Machine-learning estimates, not calculations

film of tetragonal SrWO4 (101) on zircon-type NbBO4 (100)
functional: ML-predicted r²SCAN+rVV10
work per unit area to separate the interface into two free surfaces: 0.72 J m⁻²

film of tetragonal FePd (001) on scheelite-type SrZnF4 (001)
functional: ML-predicted r²SCAN+rVV10
remark: this method failed a lab check: work of separation
work per unit area to separate the interface into two free surfaces: 1.17 J m⁻²

film of tetragonal WSi2 (110) on trigonal Ta2C (0001)
functional: ML-predicted r²SCAN+rVV10
work per unit area to separate the interface into two free surfaces: 5.15 J m⁻²

film of rhombohedral B (11-20) on tetragonal BaS3 (001)
functional: ML-predicted r²SCAN+rVV10
work per unit area to separate the interface into two free surfaces: 1.68 J m⁻²

film of cubic GaAs (110) on orthorhombic Sc2Te3 (001)
functional: ML-predicted r²SCAN+rVV10
work per unit area to separate the interface into two free surfaces: 1 J m⁻²

film of α-ZnAl2S4 (110) on cubic Ca3BiN (110)
functional: ML-predicted r²SCAN+rVV10
work per unit area to separate the interface into two free surfaces: 1.68 J m⁻²

film of cubic NbO (110) on anti-bixbyite Mg3P2 (110)
functional: ML-predicted r²SCAN+rVV10
remark: this method failed a lab check: work of separation
work per unit area to separate the interface into two free surfaces: 1.87 J m⁻²

film of cubic TiPtGe (110) on tetragonal MnF2 (100)
functional: ML-predicted r²SCAN+rVV10
work per unit area to separate the interface into two free surfaces: 1.3 J m⁻²